Estimated by a model fitted to DFT

ML-estimated r²SCAN+rVV10 gives cubic Mo3Ge(100)/trigonal CdAs2O6(10-10) (remark: this method failed a lab check: work of separation) an interface separation energy of 3.69 J/m2. ML-estimated r²SCAN+rVV10 gives hexagonal WS2(0001)/tetragonal WO3(001) an interface separation energy of 0.22 J/m2.